Learned estimates of DFT results:

Compound  Space group  Case  Functional  Remark  Result
Mo1 O6 Sc2  P42/mnm, no. 136  (110) face, from the bulk band edges  ML-HSE06  -  ionization potential 8.06 eV
stack with a mixed oxide of germanium (50%) and tin (50%) between amorphous SiO2 and amorphous HfO2  -  -  ML-r2SCAN  a learned potential made the glass; this method failed a lab check; the HfO2 is largely crystalline  threshold voltage shift ΔVth -0.062 V
Pnma CaSnO3(010) on P21/c As2S3(010)  -  -  ML-r2SCAN+rVV10  this method failed a lab check  ideal work of separation (W_sep) 0.60 J/m2
BeTe  F-43m  Be migration by the vacancy mechanism, charge: 2, path: the easiest  ML-r2SCAN on a learned potential's paths  -  E_mig 1.70 eV